{"compound": "amorphous Ca47Fe24Si20B9 alloy", "method": "ML-r2SCAN meta-GGA", "remark": "a learned potential made the glass", "energy of formation from the elements [eV per atom]": -0.08}
{"compound": "InxAl1−xP (x = 0.125)/In0.1875Al0.8125As0.4375P0.5625 interface on GaAs(001)", "method": "ML-HSE06+SOC", "remark": "this method failed a lab check", "conduction-band offset (In0.1875Al0.8125As0.4375P0.5625 minus In0.125Al0.875P) [eV]": 0.22}